The numbers that follow are not calculations or measurements: all are machine-learned estimates of what the specified method would give. Some random noise has been added.

For a film of Pd(001) on NaTaO3(120) (orthorhombic perovskite structure) with Mn at an areal density of 12.3 nm^-2 at the interface (remark: not checked against measurements), the estimated r2SCAN relaxed adhesion energy (work per area to split the interface, minimized over which surface keeps the impurity) is 1.58 J/m2.
Estimated HSE06 puts the vacancy-dopant cluster binding energy (amount by which the neutral cluster lies below all its isolated neutral parts) for a vacancy with two Sb and two Be on neighbouring lattice sites in germanium at 4.52 eV.
The estimated HSE06 value of the pair binding energy for Sb substituting for Al as a nearest neighbour of Te at a site normally held by O in α-Al2O3 (remark: all defects neutral) is 0.6 eV.
Going by estimated HSE06, the pair binding strength (energy by which the neutral pair lies below its separate neutral constituents) for GaAs with the Ru interstitial sitting right next to the In-on-Ga substitution should be 0.00 eV.
Checked the estimated r2SCAN dopant segregation energy for the Zn-on-Si substitution at the interface between HfMo2 and Si(110) (remark: an idealized interface) and got -2.5 eV.
Using estimated HSE06, we find that the pair binding energy (neutral charge states, negative if unbound) for an extra Cr atom between lattice sites and Ni on a host lattice site side by side in silicon is 2.1 eV.
